Properties predicted by machine learning for real and hypothetical materials

| formula | symmetry | method | interband ε2 (2 eV) |
|---|---|---|---|
| La3Zr4ZnCoGe3O2 | Pm | ML-r2SCAN | 16.1 |
| Y6Mg2Al6Ga9Fe9 | C2/m | ML-r2SCAN | 20.3 |
| NbPt4Rh | F-43m | ML-r2SCAN | 35.6 |
| Y2Ga9FeC2 | P2/c | ML-r2SCAN | 25.1 |
| Ta2CrRh | Fm-3m | ML-r2SCAN | 32.9 |
| BaAu3Zn2 | P6/mmm | ML-r2SCAN | 10.2 |
| Y2NiPdC | Cmcm | ML-r2SCAN | 16.7 |
| Ca2Cu2Ni5Ge4Ir2 | Fmmm | ML-r2SCAN | 17.5 |
| Y3Cu2Ga9 | Imm2 | ML-r2SCAN | 27.9 |
| Sr3Ca3Mg6Ni4Pt6Au12 | R-3m | ML-r2SCAN | 16.9 |
| YPd14Sb | P4/mmm | ML-r2SCAN | 18.6 |
| Sr3MgAl5FeNi | F-43m | ML-r2SCAN | 19.9 |
| TiGaAl4 | Cmc21 | ML-r2SCAN | 37.3 |
| Y3Si12Ir3Os | Cmce | ML-r2SCAN | 18.7 |
| La3Hf3CoTe2 | P-62m | ML-r2SCAN | 16.5 |
| InGa42Ag7Pd7 | P21/m | ML-r2SCAN | 29.9 |